ML-r2SCAN+rVV10 gives Cd(0001)/LiF(110) (remark: this method failed a lab check) a work of separation of 0.4 J/m².
ML-r2SCAN meta-GGA predicts that Si(001) contacted by ScNiSi, with Zr segregated at the interface has an interface energy of 0.6 J/m².
ML-r2SCAN+U predicts that CaNiPt3O8 (space group R-3m) (at a temperature of 300 K) has an isotopically pure lattice thermal conductivity of 21 W/(m K).
ML-r2SCAN with HSE06 band edges predicts that Ni at a substitutional site (Ni_{Si}) in elemental silicon (space group Imma) (remark: further charges may be stable) has a transition level above valence band (+1/0) of 0.2 eV.
ML-r2SCAN meta-GGA gives Re3Zr on amorphous Al2O3 (remark: a learned potential made the glass) a unrelaxed work of separation of 2.9 J/m².
ML-r2SCAN+rVV10 with HSE06 band edges gives Mo(110) on WO3(−101) (monoclinic tungsten trioxide structure) an electron barrier of -0.1 eV.
ML-r2SCAN+rVV10 gives Pm-3m K3OI(110) on Fm-3m TaC(100) (remark: this method failed a lab check) a work of separation of 0.3 J/m².
ML-r2SCAN meta-GGA predicts that crystalline MoW on amorphous ZrO2 (remark: a learned potential made the glass) has a unrelaxed work of separation of 2.8 J/m².
ML-r2SCAN+rVV10 gives YSc2AlS6(02-21) surface (space group R3) a surface energy of 0.8 J/m2.
ML-r2SCAN+rVV10 gives KGe2BiS5 (space group R3) a hole mass of 1.7 m_e.
ML-HSE06 hybrid DFT predicts that LiSrYSe3 (space group Pm) has a predicted band gap of 2.4 eV.
ML-r2SCAN on a learned potential's paths predicts that migration of the O vacancy in cubic antiperovskite Ca3SiO (ion charge: -2, path: the easiest) has a migration barrier of 3.9 eV.
ML-r2SCAN meta-GGA gives V5MoZn4 (space group P4/mmm) a predicted band gap of 0.0 eV.
ML-r2SCAN with HSE06 band edges predicts that a Co interstitial defect (Co_{i}) in HgMgVO4 (space group P2/m) (at the allowed chemical potentials that minimize its formation energy) (remark: further charges may be stable) has a formation energy with Fermi level in mid gap of 1.8 eV.
ML-HSE06 with spin-orbit coupling where it matters, over all directions predicts that Ga5As3S3 (space group P42/m) has an electron effective mass of 0.23 m_e.
ML-r2SCAN meta-GGA predicts that an amorphous SiO2–HfO2 dielectric stack incorporating a layer of Sc–Y–O with cation fractions of 75% Sc and 25% Y (remark: a learned potential made the glass; this method failed a lab check; the HfO2 is largely crystalline) has a threshold shift of -0.19 V.
ML-r2SCAN meta-GGA gives Ca2CoPb(110) surface (space group Fm-3m) a work function of 3.1 eV.
ML-r2SCAN with HSE06 band edges predicts that SiGe(001) contacted by WP2 (remark: this method failed a lab check) has an electron barrier of 0.7 eV.
ML-HSE06 hybrid DFT gives NaGaCr2O8(100) surface (space group C2/m) (from the bulk band edges) an ionization potential of 9.7 eV.
ML-r2SCAN meta-GGA predicts that Si(110) contacted by MoNi4, with Ag segregated at the interface has an interface energy of -0.3 J/m².
ML-r2SCAN+rVV10 gives amorphous 69.8ZnO-26SiO2-4.2In2O3 (mol%) (remark: a learned potential made the glass) a Young's modulus of 87 GPa.
ML-r2SCAN meta-GGA gives Sc5In2Bi (space group I4/mcm) a plasma frequency of 1.9 eV.
an ML model of a learned potential predicts that amorphous Al0.95Sr0.05O1.205N0.18 has a density of 3.1 g/cm³.
ML-r2SCAN meta-GGA gives an amorphous SiO2–HfO2 dielectric stack incorporating a layer of Mg–Sc–O with cation fractions of 75% Mg and 25% Sc (remark: a learned potential made the glass; this method failed a lab check; the HfO2 is largely crystalline) a threshold shift of -0.31 V.